Predictions of a model fitted to DFT for materials that may not exist (not simulated directly)

Calculations on Cu migration by the vacancy mechanism in Cu(AsF6)F (Imma) (charge: 2, path: the easiest) with ML-r²SCAN on a learned potential's paths yield an activation energy for migration of 1.4 eV.
With ML-r²SCAN+rVV10, we obtain for a dilute Zn solute in Al (Cmce) a solution energy relative to the elemental solute of 0.3 eV.
Calculations on LaCoTeO<sub>6</sub> (#163) with ML-DFT-r2SCAN yield a high-frequency dielectric constant of 4.4.
Calculations on amorphous As54Ge11Te35 with an ML model of a learned potential yield a density of 5.1 g/cm³.
With ML-r²SCAN+U+rVV10, we obtain for a CaBr<sub>2</sub>(0001) slab (#166) a surface energy of 0.1 J m-2.
Calculations on Ti<sub>2</sub>HfAl (#40) with ML-DFT-r2SCAN yield an E<sub>f</sub> of -0.2 eV/atom.
Calculations on LaAuZnP<sub>2</sub> (#9) (temperature: 300) with ML-DFT-r2SCAN yield an average lattice thermal conductivity κ<sub>L</sub> at room temperature without isotope scattering (Boltzmann transport equation, r2SCAN) of 1.7 W/m·K.
With ML-HSE06+SOC, we obtain for the Hg<sub>0.1875</sub>Cd<sub>0.25</sub>Mg<sub>0.5625</sub>Te/Cd<sub>0.8125</sub>Hg<sub>0.1875</sub>Te interface, pseudomorphic on Zn<sub>0.1875</sub>Cd<sub>0.8125</sub>Te(001) (remark: this method failed a lab check) a valence band offset of Hg<sub>0.1875</sub>Cd<sub>0.25</sub>Mg<sub>0.5625</sub>Te with respect to Hg<sub>0.1875</sub>Cd<sub>0.8125</sub>Te of -0.4 eV.
With ML-DFT-r2SCAN, we obtain for a-SiO<sub>2</sub>/GaO_x/a-HfO<sub>2</sub> (remark: a learned potential made the glass; this method failed a lab check; the HfO2 is largely crystalline) a threshold voltage shift of 0.13 V.
Calculations on C<sub>7</sub>H<sub>8</sub>O<sub>2</sub>Se (#2) with ML-r²SCAN+rVV10 yield an electron effective mass of 4 m_e.
Calculations on the Ca<sub>2</sub>N/monolayer GaS contact with ML-r²SCAN+rVV10 with HSE06 band edges (remark: this method failed a lab check) yield an n-type Schottky barrier of 0.3 eV.
With ML-DFT-r2SCAN, we obtain for VPd2Pt (P21/m) a rigidity modulus of 79 GPa.